Compound, Space group, Method, Energy of the lowest plasmon mode [eV]
Sb2Au3Zn6, P-62m, ML-r2SCAN, 12